Surrogate-model predictions

[ML-r²SCAN+rVV10] Fm-3m Rh(111) on Fd-3m YRh2(110): work per unit area to separate the interface into two free surfaces = 4.04 J/m^2
[ML-r²SCAN+rVV10] MnPt (001) on a Ge3N4 (10-10) substrate (remark: this method failed a lab check: work of separation): work per unit area to separate the interface into two free surfaces = 3.01 J/m^2
[ML-r²SCAN+rVV10] TiO2 (110) (P4_2/mnm) on a Sr2NBr (0001) substrate: work per unit area to separate the interface into two free surfaces = 0.6 J/m^2
[ML-r²SCAN+rVV10] Zr (0001) on a graphite-type C (0001) substrate (remark: this method failed its lab check): reversible work per unit area to separate the interface into two free surfaces = 1.19 J/m^2
[ML-r²SCAN+rVV10] Nb (111) on a LuRh2 (111) substrate: work per unit area to separate the interface into two free surfaces = 4.59 J/m^2
[ML-r²SCAN+rVV10] P63/mmc Ti3Al(0001) on Fm-3m Ir2P(110): work per unit area to separate the interface into two free surfaces = 4.89 J/m^2
[ML-r²SCAN+rVV10] TaBO4 (110) on a Ba3In2O6 (001) substrate: work per unit area to separate the interface into two free surfaces = 1 J/m^2
[ML-r²SCAN+rVV10] Ca4Al6O13 (100) on an InGaSb2 (001) [zincblende (100)] substrate: work per unit area to separate the interface into two free surfaces = 0.77 J/m^2
[ML-r²SCAN+rVV10] Bi2Ir2O7 (100) on a HfRu (100) substrate: work per unit area to separate the interface into two free surfaces = 5.54 J/m^2
[ML-r²SCAN+rVV10] Cu3Ge (001) on a Re (0001) substrate: work per unit area to separate the interface into two free surfaces = 3.44 J/m^2
[ML-r²SCAN+rVV10] CuAu3 (110) on a TaO2 (100) substrate: work per unit area to separate the interface into two free surfaces = 0.99 J/m^2
[ML-r²SCAN+rVV10] ZrPtGe (100) on a rhombohedral LaAlO3 (10-14) substrate (remark: this method failed a lab check: work of separation): work per unit area to separate the interface into two free surfaces = 2.09 J/m^2